Calculated results with some random noise added

HfZrO4 in Pc, W in place of one Hf atom beside a F_O substitution, an ordered alloy by approximate HSE06 -> binding energy of the complex formed via F_O(+1) + W_Hf(-2) → F_O–W_Hf(-1) 0.3 eV
baddeleyite-type HfO2, nearest-neighbour pair of a single O vacancy and W substituting for Hf by approximate HSE06 -> transition level above valence band (+1/0) 4.14 eV